Estimates, from a fitted model

compound | ML-estimated average atomic volume [Å³/atom]
Na5Te2Cl, 28.5
CdYRbSe3, 29.6
Dy2SeTe, 25.8
InAgGeTe4, 31.6
AgK3P2O6F2, 15.70
Ca2VSi2FO8, 11.99
Pr3BC2Br2, 20.8
MoSeBr4, 30.5
BaNa12P2CO11F2, 13.47
Hg2As2H4O9, 11.82
MoPd2F7, 13.65
Te6CCl14, 29.8
Ti2SeS5, 18.81
Er3Sn4IrPd3, 20.6
H3C6Se2S2P3Cl, 17.15
Cd0.94Au0.06, 21.3
Pt3Mo2Ti6N6F30, 14.43
Na2ZnCl4, 24.0
YbB6As3P4, 14.40
MgCaPd, 22.5
TlH2Zr6S4Br4N2, 19.88
RuLa3Cl3, 28.7
CoGdC2N3F5, 13.55
CoTlC3N3O3, 17.02
KBa2Si4O10F, 15.00
Eu3TaAs2.76P0.24O, 24.3
Cs2CuCl2I2, 37.3
ScNi4.5Rh1.5Ge6, 13.99
CoTi19S2N4FB4, 12.72
WKCs2F6, 19.54
Ga2Cu0.97Au0.03, 15.55
SrLaNi0.06Co0.94O4, 13.23